Machine-learned estimates follow: all values approximate what the named method would give, and none is a calculation or measurement. Some random noise has been added.

Surrogate HSE06 | Au on Ge's site next to interstitial Ag in diamond-cubic Ge (Fd-3m) | binding energy (positive if they attract) (between neutral defects) | 1.0 eV
Note that the surrogate r2SCAN dopant segregation energy (best interface site relative to the semiconductor interior, negative if the interface is preferred) for the RhSi/SiGe (110) interface with a single S atom replacing Si (remark: an idealized interface) is -2.28 eV.
In the case of substitutional Ge at an interface site in the TaAl$_{3}$ (relaxed from COD 4312726)/Si (100) stack (remark: an idealized interface), the segregation energy (final minus initial energy as the dopant leaves the semiconductor interior for the best interface site) from surrogate r2SCAN is about -0.1 eV.
We consider the P_As–Taᵢ center in zincblende boron arsenide, for which the surrogate HSE06 binding energy (positive if they attract) (between neutral defects) is about 0.6 eV.
